Estimates from a network trained on simulations for possibly hypothetical materials (not first-principles results)

ML-DFT-r2SCAN gives Fe<sub>2</sub>TiYS<sub>2</sub>C (#8) a C13 of 64 GPa.

ML-DFT-r2SCAN predicts that Ga<sub>8</sub>Rh<sub>3</sub>Y<sub>3</sub> (#36) has a C13 of 81 GPa.

ML-DFT-r2SCAN gives Zn<sub>3</sub>BiHf (#63) a C13 of 61 GPa.

ML-DFT-r2SCAN gives Pt<sub>2</sub>IrCoSr<sub>6</sub> (#146) a C13 of 26 GPa.

ML-r2SCAN+U gives HoFeS3 (R3m) a C13 of 25 GPa.

ML-DFT-r2SCAN predicts that IrRu<sub>2</sub>Ba<sub>3</sub>O<sub>9</sub> (#194) has a C13 of 85 GPa.

ML-DFT-r2SCAN gives Al<sub>5</sub>Sc (#123) a C13 of 59 GPa.

ML-DFT-r2SCAN gives MgY₂NdC (P4/mmm) a C13 of 32 GPa.

ML-DFT-r2SCAN gives Pt<sub>2</sub>PdHf (#123) a C13 of 174 GPa.

ML-DFT-r2SCAN gives Ti14Nb2AgSn4Au7N4 (P4mm) a C13 of 108 GPa.

ML-r2SCAN+U gives Li<sub>2</sub>VO<sub>8</sub>Ta<sub>2</sub> (#14) a C13 of 82 GPa.

ML-DFT-r2SCAN predicts that GaMgPdPt<sub>2</sub> (#123) has a C13 of 136 GPa.

ML-DFT-r2SCAN gives Ga<sub>7</sub>Mg<sub>7</sub>Rb<sub>4</sub> (#162) a C13 of 10 GPa.

ML-r2SCAN+rVV10 predicts that Rh2Te3 (P-3m1) has a C13 of 42 GPa.

ML-r2SCAN+rVV10 predicts that AuCs<sub>2</sub>H<sub>2</sub> (#166) has a C13 of 4 GPa.

ML-DFT-r2SCAN gives Cu<sub>3</sub>Ba<sub>2</sub> (#166) a C13 of 11 GPa.